## Sb(0001)/SnS monolayer contact
ML-r2SCAN+rVV10 results
unrelaxed work of adhesion: 0.35 J/m2

## Rh(100)/ZrS₃ monolayer contact
ML-r2SCAN+rVV10 results
unrelaxed work of adhesion: 3.62 J/m2